Estimates for ideal, clean interfaces

According to ML-r2SCAN+rVV10, a Pm-3m TmTl(110)/Pn-3m SiC2N4(110) stack (remark: this method failed a lab check: work of separation) has a work of separation of 1.3 J/m².
According to ML-r2SCAN+rVV10, a P6/mmm TaB2(10-12)/Cmcm ZrGe2(010) stack has a work of separation of 3.4 J/m².